ML estimates for known or invented materials.

At the ML-DFT-r2SCAN level, Ru6Mo4Fe2InV (#99) shows a shear modulus of 105 GPa. According to ML-r2SCAN+rVV10, a dilute Cu solute in Bi (R-3m) has a dissolution energy from the elemental solute of 1.65 eV. At the ML model of the study of a defect (r2SCAN+rVV10, against HSE06's band edges) level, S at an interstitial site (S_i) in magnesium mercury zinc selenide MgHgZn2Se4 (#121) (remark: further charges may be stable) shows a defect formation energy E_f (E_F at midgap, most favorable chemical potentials) of 1.90 eV. According to ML-DFT-r2SCAN, Mg2RhTe (Cmcm) has an estimated E_g of 0.00 eV. According to ML-r2SCAN+U, BaMo3O10 (P21/c) has a ΔE_f of -2.24 eV per atom. At the ML-r2SCAN+rVV10 with HSE06 band edges level, a Cu(111)/Li2O(111) (antifluorite type) stack shows an n-type Schottky barrier height of 5.14 eV. According to ML-DFT-PBEsol, L21 InAg2La has a bulk modulus B of 78 GPa. At the ML-r2SCAN+rVV10 level, the lithium palladium telluride Li2PdTe2 (#36) shows a bulk modulus B of 35.3 GPa.